Estimates, from a fitted model

For each compound: ML-estimated band gap [eV]; ML-estimated polycrystalline Young's modulus [GPa]
LiSr0.94Ba0.06P, 2.0 81
ZnNaBO3, 3.2 78
FeMn3LaSi3O12, 2.4 153
Cd12Ge17Ga8O58 (P-4, no. 81), 4.0 126
La2SrSe5O14, 4.7 56
Sn0.55Mn0.45Te, 0.47 48.2
ScCuBaSe3, 1.6 77
Hg2Mo0.3S0.7O4, 3.0 40.6